Estimated by a model fitted to DFT

When Si(110) covered by SnSb2Te4(0001) is calculated with estimated r2SCAN+rVV10, the work per unit area to separate the interface into two free surfaces is 0.74 J m⁻².
We ran estimated r2SCAN+rVV10 on cubic GaN(111)A covered by CoSi(111) (remark: this method failed a lab check: work of separation) and found that its work per unit area to separate the interface into two free surfaces is 4.15 J m⁻².
When I-42d CdSnAs2(100) on Cmcm SnSe(010) is calculated with estimated r2SCAN+rVV10, the work per unit area to separate the interface into two free surfaces is 0.27 J m⁻².
When Pm-3m NbRh3(100) on P4/mmm TiAlN2(001) [rock salt (100)] is calculated with estimated r2SCAN+rVV10, the work per unit area to separate the interface into two free surfaces is 3.49 J m⁻².
When Cu3Au(100) covered by YSi(001) is calculated with estimated r2SCAN+rVV10, the work per unit area to separate the interface into two free surfaces is 2.68 J m⁻².
We ran estimated r2SCAN+rVV10 on Fd-3m YRh2(100) on R-3m Bi(0001) and found that its work per unit area to separate the interface into two free surfaces is 2.1 J m⁻².
We ran estimated r2SCAN+rVV10 on Ba2PbO4(110) covered by Nb2Se(100) (remark: this method failed a lab check: work of separation) and found that its work per unit area to separate the interface into two free surfaces is 2.11 J m⁻².
We ran estimated r2SCAN+rVV10 on GaGeTe(0001) covered by CuInSe2(110) and found that its work per unit area to separate the interface into two free surfaces is 0.21 J m⁻².
We ran estimated r2SCAN+rVV10 on Ho2O2Se(01-11) covered by ThTe(110) (remark: this method failed a lab check: work of separation) and found that its work per unit area to separate the interface into two free surfaces is 1.55 J m⁻².
When LiPd(0001) covered by NbIr3(100) is calculated with estimated r2SCAN+rVV10, the work per unit area to separate the interface into two free surfaces is 4.1 J m⁻².
When AlSb(110) covered by Mo2N(101) is calculated with estimated r2SCAN+rVV10 (remark: this method failed a lab check: work of separation), the work per unit area to separate the interface into two free surfaces is 3.2 J m⁻².
When CaMg2Bi2(10-11) covered by tetragonal MoO2(101) is calculated with estimated r2SCAN+rVV10 (remark: this method failed a lab check: work of separation), the work per unit area to separate the interface into two free surfaces is 1.24 J m⁻².
When P-4m2 InGaSb2(100) [zincblende (110)] on I-42d AgInS2(101) is calculated with estimated r2SCAN+rVV10, the work per unit area to separate the interface into two free surfaces is 0.74 J m⁻².
When Ti3O(10-10) covered by Zr(10-10) is calculated with estimated r2SCAN+rVV10, the work per unit area to separate the interface into two free surfaces is 3.87 J m⁻².
We ran estimated r2SCAN+rVV10 on P42/mnm Ti2N(111) on Pm-3n V3Si(100) and found that its work per unit area to separate the interface into two free surfaces is 4.1 J m⁻².
When NaBr(100) covered by TiAl3(001) is calculated with estimated r2SCAN+rVV10 (remark: this method failed a lab check: work of separation), the work per unit area to separate the interface into two free surfaces is 0.43 J m⁻².
When P-4m2 Si3Ge(210) [diamond structure (310)] on R-3m KLaS2(10-14) is calculated with estimated r2SCAN+rVV10, the work per unit area to separate the interface into two free surfaces is 0.69 J m⁻².
We ran estimated r2SCAN+rVV10 on Ca(100) covered by ZrN(100) and found that its work per unit area to separate the interface into two free surfaces is 0.88 J m⁻².
When Zr5Te4(110) covered by NdZn(110) is calculated with estimated r2SCAN+rVV10, the work per unit area to separate the interface into two free surfaces is 1.42 J m⁻².
We ran estimated r2SCAN+rVV10 on Sb(0001) covered by TbHg(110) and found that its work per unit area to separate the interface into two free surfaces is 1.37 J m⁻².
When GdNbO4(110) covered by Tm(10-10) is calculated with estimated r2SCAN+rVV10 (remark: this method failed a lab check: work of separation), the work per unit area to separate the interface into two free surfaces is 2.07 J m⁻².
When PbSe(100) covered by α-W(110) is calculated with estimated r2SCAN+rVV10 (remark: this method failed a lab check: work of separation), the work per unit area to separate the interface into two free surfaces is 2.46 J m⁻².
When Ga(010) on top of Li2CO3(001) is calculated with estimated r2SCAN+rVV10 (remark: this method failed a lab check: a work of adhesion's change between two substrates), the reversible work per unit area to separate the interface into two free surfaces is 0.28 J m⁻².
When KF(100) covered by Ag(111) is calculated with estimated r2SCAN+rVV10 (remark: this method failed a lab check: work of separation), the work per unit area to separate the interface into two free surfaces is 0.32 J m⁻².